Approximate values from a learned model for possibly hypothetical materials (not first-principles results).

Q: What does ML-r²SCAN+rVV10 give for amorphous 84.2ZnO-5.3Al2O3-10.5TeO2 (mol%) (remark: a learned potential made the glass)?
A: The modulus of elasticity in tension is 86 GPa.

Q: What does ML-r²SCAN+rVV10 give for Cu2Ta2O7 (copper tantalum oxide) (Cmc21)?
A: The ΔEf is -2.23 eV atom⁻¹.

Q: What does ML-r²SCAN+rVV10 give for amorphous As8In4Nb82Ga6 (remark: a learned potential made the glass)?
A: The dens. is 8.08 g cm⁻³.

Task: estimate the ML-r²SCAN+rVV10 with HSE06 band edges result for a Mg atom occupying an In lattice site in BiInS3 (bismuth indium sulfide) (Pnma) (remark: further charges may be stable).
Answer: E(-/0) - E_VBM 0.26 eV

Q: What does ML-r²SCAN with HSE06 band edges give for a Si atom occupying a Ga lattice site in Cu2InGaS4 (copper indium gallium sulfide) (I-4) (remark: further charges may be stable)?
A: The E(0/+) - E_VBM is 1.65 eV.

Task: estimate the ML-GGA-PBEsol result for C12Cu8Ge3Si4 (C2/m).
Answer: estimated band gap 0.00 eV

Q: What does ML-r²SCAN+rVV10 give for the (016) face of magnesium hexafluoroantimonate (MgSb2F12) (P-1)?
A: The E_surf is 0.32 J/m^2.

Task: estimate the ML-r²SCAN+rVV10 with HSE06 band edges result for Rh (111) in contact with MgTiO3 (10−14).
Answer: n-type barrier height 1.54 eV